Estimates for ideal, clean interfaces

We ran ML-predicted r2SCAN+rVV10 on F-43m ZnTe(110) on P63/mmc BaAgP(10-12) and found that its work of separation is 0.97 J/m2.
We ran ML-predicted r2SCAN+rVV10 on P2₁/m ZrTe₃ (001)/R3̄m KSmS₂ (101̄4) (remark: this method failed a lab check: work of separation) and found that its work of separation is 0.36 J/m2.
We ran ML-predicted r2SCAN+rVV10 on C2/m CuAl (112̄)/Fm3̄m CaSe (100) (remark: this method failed a lab check: work of separation) and found that its work of separation is 0.78 J/m2.
We ran ML-predicted r2SCAN+rVV10 on NiAl (110) deposited on SrMoO₄ (001) (scheelite type) (remark: this method failed a lab check: a work of adhesion's change between two substrates) and found that its work of separation is 0.56 J/m2.
When R32 Ni3S2(10-11) on Fm-3m KCl(100) is calculated with ML-predicted r2SCAN+rVV10 (remark: this method failed a lab check: work of separation), the work of separation is 0.32 J/m2.
When P6₃mc CdBr₂ (0001)/R3̄m RbSmO₂ (0001) is calculated with ML-predicted r2SCAN+rVV10, the work of separation is 0.26 J/m2.
We ran ML-predicted r2SCAN+rVV10 on Fm3̄m Pb (100)/P6₄22 TaSi₂ (101̄1) and found that its work of separation is 1.59 J/m2.
When P6₃/mmc RhTe (101̄1)/I4₁/amd Mo₂N (101) is calculated with ML-predicted r2SCAN+rVV10, the work of separation is 3.76 J/m2.
We ran ML-predicted r2SCAN+rVV10 on Fm3̄m Rh (100)/Cmcm Sr₂Ta₂O₇ (010) (remark: this method failed a lab check: work of separation) and found that its work of separation is 0.94 J/m2.
When Pm3̄m LaCd (100)/F4̄3m CdTe (110) is calculated with ML-predicted r2SCAN+rVV10 (remark: this method failed a lab check: work of separation), the work of separation is 1.72 J/m2.
We ran ML-predicted r2SCAN+rVV10 on I4/mmm WSi2(110) on P-3m1 Ho2O2Se(0001) (remark: this method failed a lab check: work of separation) and found that its work of separation is 1.37 J/m2.
We ran ML-predicted r2SCAN+rVV10 on I4/mcm Ir₃Si (001)/Fm3̄m La (111) and found that its work of separation is 4.43 J/m2.
When Fm3̄m Ni (110)/P3̄m1 Zr₅Te₆ (101̄0) is calculated with ML-predicted r2SCAN+rVV10, the work of separation is 2.86 J/m2.
We ran ML-predicted r2SCAN+rVV10 on P4/nmm HfSiS (001)/R3̄m SrSn₂As₂ (0001) and found that its work of separation is 0.45 J/m2.
We ran ML-predicted r2SCAN+rVV10 on I4/mmm SrGa₄ (101)/P4/mmm FePt (101) and found that its work of separation is 2.91 J/m2.
We ran ML-predicted r2SCAN+rVV10 on Cmce Ga (001)/P6₃/mmc AuSn (0001) and found that its work of separation is 2.25 J/m2.
We ran ML-predicted r2SCAN+rVV10 on R3̄m As (0001)/I4̄2d CuGaS₂ (110) (remark: this method failed a lab check: work of separation) and found that its work of separation is 0.28 J/m2.
When Fm3̄m TiC (100)/P4/mmm TaRu (110) is calculated with ML-predicted r2SCAN+rVV10, the work of separation is 3.79 J/m2.
When Im3̄m W (100)/Cmcm TaB (111) is calculated with ML-predicted r2SCAN+rVV10, the work of separation is 5.7 J/m2.
When Fm3̄m Pt (100)/Cmc2₁ Y₃GaO₆ (110) is calculated with ML-predicted r2SCAN+rVV10 (remark: this method failed a lab check: work of separation), the work of separation is 1.41 J/m2.
We ran ML-predicted r2SCAN+rVV10 on Al (001) deposited on OsO₂ (101) (rutile type) (remark: this method has passed no lab check, and failed one on pairs that react) and found that its work of separation is 3.6 J/m2.
When R3̄m Ti₅Al₂C₃ (0001)/I4/mcm CuAl₂ (101) is calculated with ML-predicted r2SCAN+rVV10, the work of separation is 3.69 J/m2.
When Zn (0001) deposited on Al₂SiO₅ (001) (andalusite type) is calculated with ML-predicted r2SCAN+rVV10 (remark: this method failed a lab check: a work of adhesion's change between two substrates), the work of separation is 0.55 J/m2.
We ran ML-predicted r2SCAN+rVV10 on Pm3̄n V₃Si (110)/Fd3̄m ScNi₂ (100) and found that its work of separation is 4.59 J/m2.